Surrogate-model predictions

Compound  Method  Remark  Work of separation [J/m^2]
Fd-3m C(110) on Immm LiC(011)  surrogate r2SCAN+rVV10  -  0.53
cubic ZnAl2O4(100) with a tetragonal PrOCl(001) overlayer  surrogate r2SCAN+rVV10  -  1.5
I4/mcm TiSb2(112) on Pnma SrIn2O4(001)  surrogate r2SCAN+rVV10  this method failed a lab check: work of separation  1.22
Pm-3m Sc3InN(110) on Fd-3m YIr2(110)  surrogate r2SCAN+rVV10  -  3.6
Cmcm YSi(001) on R-3m RbHoSe2(10-11)  surrogate r2SCAN+rVV10  this method failed a lab check: work of separation  0.79
Ibam V6Si5(011) on I-42d AgInSe2(101)  surrogate r2SCAN+rVV10  this method failed a lab check: work of separation  1.8
hexagonal MoSe2(0001) with a tetragonal ThOS(001) overlayer  surrogate r2SCAN+rVV10  -  0.28
tetragonal CsN3(101) with a hexagonal FeSn(10-10) overlayer  surrogate r2SCAN+rVV10  this method failed a lab check: work of separation  0.49